Rough figures, taken from calculations and perturbed at random

We ran approximate HSE06 on B on C's site next to B on C's site in 3C-SiC and found that its binding energy (positive if they attract) (B_C(-1) + B_C(0) → B_C–B_C(-1)) is 0.68 eV.

We ran approximate HSE06 on a Be interstitial beside substitutional As on the N sublattice in wurtzite GaN (remark: the host may rearrange around As_N–Be_i(0)) and found that its pair binding energy (As_N(0) + Be_i(+2) + 2 e⁻ → As_N–Be_i(0)) is 0.41 eV.

When a complex of a Ta_Hf substitution and Zr on the Hf site in polar orthorhombic HfO2 is calculated with approximate HSE06 (remark: some electrons of Ta_Hf–Zr_Hf(-5) may be the host's own; Ta_Hf–Zr_Hf(-5) may not be converged; some electrons of Ta_Hf(-5) may be the host's own; Ta_Hf(-5) may not be converged), the binding energy (Fermi level at the conduction band's bottom) is 0 eV.